All results below come from a machine-learned surrogate that estimates what the named method would give; none is a calculation or measurement. Some random noise has been added.

Turning to N at a site normally held by Si at the SiGe(110) face beneath a layer of CoSi2 (remark: an idealized interface), the surrogate r2SCAN best-site segregation energy amounts to -1.00 eV.
The surrogate r2SCAN result for the segregation energy (final minus initial energy as the dopant leaves the semiconductor interior for the best interface site) of the Ti (hcp)/SiGe(001) heterointerface hosting Bi on the Si sublattice (remark: an idealized interface) is -1.04 eV.
At the surrogate r2SCAN level, the dopant segregation energy for the Co_i defect in the interfacial region of Cr3Si/SiGe(110) (remark: an idealized interface) is -3.1 eV.
Q: What is the surrogate r2SCAN segregation energy per atom (most stable interface position minus a position inside the semiconductor) for an interstitial Pt atom at the boundary between SiGe(110) and a film of Re (remark: an idealized interface)? A: -2.4 eV.
For an interstitial Ru atom at the junction of Ti (hcp) and Si(110) (remark: an idealized interface), surrogate r2SCAN gives the interface segregation energy as about -2.28 eV.
The surrogate r2SCAN data give the interfacial segregation energy for Lu on SiGe(001) with substitutional Ga on the Si site at the interface (remark: an idealized interface) as -0.1 eV.
Within the surrogate r2SCAN approximation, the segregation energy (best interface site versus semiconductor bulk, negative values favour pile-up) for the W_i defect where La4Rh3 meets Si(111) (remark: an idealized interface) takes the value -1.5 eV.
For the N-on-Ge substitution at the boundary between Ge(001) and a film of amorphous TiO2 (remark: an idealized interface; a learned potential made the glass), surrogate r2SCAN gives the interface segregation energy (referenced to the dopant inside the semiconductor, negative if the best interface site attracts it) as about -1.01 eV.
As for the LaIr2 (relaxed from COD 2310884)/Si(110) heterointerface hosting the S-on-Si substitution (remark: an idealized interface), the segregation energy per atom (most stable interface position minus a position inside the semiconductor) with surrogate r2SCAN comes out at -2.7 eV.
Within surrogate r2SCAN, the best-site segregation energy for one B atom in an interstitial position at the boundary between Si(001) and a film of V2B3 (remark: an idealized interface) comes to about -3.9 eV.
For an interface between Pd and Si(001) containing a single Ru interstitial (remark: an idealized interface), the surrogate r2SCAN dopant segregation energy (best interface site relative to the semiconductor interior, negative if the interface is preferred) is -1.6 eV.
The predicted segregation energy (dopant energy at the best interface site minus that inside the semiconductor) for the MoNi4/Si(111) interface with substitutional Te (remark: an idealized interface), using surrogate r2SCAN, is about -2.15 eV.
Evaluating the energy of segregation (dopant at the optimal interface site minus dopant in the semiconductor) for substitutional Se on the Ge site in the interfacial region of amorphous La0.6Al0.4O1.5/Ge(001) (remark: an idealized interface; a learned potential made the glass) with surrogate r2SCAN gives -1.5 eV.
With surrogate r2SCAN, the best-site segregation energy (interface minus semiconductor interior) for the Ga_Si substitutional defect at the boundary between SiGe(110) and a film of ErS (remark: an idealized interface) is about -0.4 eV.
Entry for Ta at an interstitial site at the interface that Si(001) forms with MgIn (remark: an idealized interface): surrogate r2SCAN minimum segregation energy (interface minus semiconductor interior, at the most favourable site) = -1.5 eV.
Applied to Bi occupying one Si site sitting between the Ba film and the Si(001) surface (remark: an idealized interface), surrogate r2SCAN gives the bulk-to-interface segregation energy as about -1.7 eV.
For reference, the surrogate r2SCAN dopant segregation energy (best interface site relative to the semiconductor interior, negative if the interface is preferred) for Mn at an interstitial site sitting between the Pt film and the Ge(001) surface (remark: an idealized interface) is -1.4 eV.
The table lists the surrogate r2SCAN energy of segregation (dopant at the optimal interface site minus dopant in the semiconductor) for the Sb_Si substitutional defect at the interface of YB12 (relaxed from COD 2310102) on Si(110) (remark: an idealized interface) as -0.2 eV.
